# Estimates from a network trained on simulations for real and hypothetical materials

According to ML-r2SCAN, melt-quenched amorphous Si$_{20}$Ta$_{9.2}$Ti$_{2.5}$O$_{68.2}$ (remark: a learned potential made the glass) has a predicted gap with tail states of 3.8 eV.